Predictions of a model fitted to DFT for real and hypothetical materials (not simulated directly).

crystal	space group	method	spin polarisation of the current [%]
IrY₃	Cmcm	ML-r2SCAN	5
Au₈AgMn₂	C2/m	ML-r2SCAN	34